Estimates from a network trained on simulations for possibly hypothetical materials (not calculations).

- C$_8$H$_{20}$N$_2$O$_4$ (P-1, No. 2), niobium atom occupying a hydrogen lattice site (Nb$_{H}$): ML-r²SCAN with HSE06 band edges (remark: further charges may be stable) (−/0) defect level above the top of the valence band 4.98 eV
- HfSnSi2O7 (C2), O vacancy: ML-DFT-HSE06 (remark: further charges may be stable) (−/0) defect level above the top of the valence band 2.70 eV
- Mg2CdO3 (P-3m1), Nd on Cd's site: ML-r²SCAN+rVV10 with HSE06 band edges (remark: further charges may be stable; 4f levels left out) (−/0) defect level above the top of the valence band 3.88 eV
- Mg5(BO3)3F (Pnma), Cl on F's site: ML-r²SCAN with HSE06 band edges (remark: further charges may be stable) (−/0) defect level above the top of the valence band 6.23 eV
- SrY$_2$Si$_3$O$_{10}$ (P-1, No. 2), nitrogen atom occupying an oxygen lattice site (N$_{O}$): ML-r²SCAN with HSE06 band edges (remark: further charges may be stable) (−/0) defect level above the top of the valence band 2.62 eV
- SrCa$_3$Mg$_2$Be$_{12}$P$_{12}$ (P-1, No. 2), phosphorus vacancy (V$_{P}$): ML-DD-RSH-CAM (remark: further charges may be stable) (−/0) defect level above the top of the valence band 1.60 eV
- LaY$_3$O$_6$ (C2/c, No. 15), lanthanum self-interstitial (La$_{i}$): ML-r²SCAN with HSE06 band edges (remark: further charges may be stable) (−/0) defect level above the top of the valence band 5.09 eV
- olivine-type magnesium thioaluminate, arsenic atom occupying a sulfur lattice site (As$_{S}$): ML-r²SCAN with HSE06 band edges (remark: further charges may be stable) (−/0) defect level above the top of the valence band 1.76 eV